{"compound": "SrPd2GeAs", "space_group": "I4/mmm, No. 139", "method": "ML-r2SCAN meta-GGA", "density of states at the Fermi level [per eV per atom]": 0.383}
{"compound": "B4H3Br9", "space_group": "P-3, No. 147", "method": "ML-r2SCAN+rVV10 shifted to the HSE06 gap", "estimated onset–gap separation (E_onset − E_gap) [eV]": 0.130}
{"compound": "Pd2ZnCu", "space_group": "P4/mmm, No. 123", "method": "ML-r2SCAN meta-GGA", "ε1 at 633 nm": -7.5}
{"compound": "Cd3S2Cl2", "space_group": "I213", "method": "ML-HSE06 hybrid DFT", "estimated minimum direct energy gap [eV]": 3.39}
{"compound": "BAsO4(100)/BiInO3(110)", "method": "ML-r2SCAN+rVV10", "interfacial dipole shift [eV]": 1.99}
{"compound": "Hf2MnGa2", "space_group": "C2/m, No. 12", "method": "ML-r2SCAN meta-GGA", "elastic anisotropy index Aᵁ": 0.64}
{"compound": "La2CaSnS5", "space_group": "Cmc21, No. 36", "method": "ML-HSE06 hybrid DFT", "estimated energy gap including spin-orbit interaction [eV]": 0.73}
{"compound": "HgAlScSe", "space_group": "P1, No. 1", "method": "ML-r2SCAN meta-GGA", "highest longitudinal piezoelectric constant e [C/m²]": 0.56}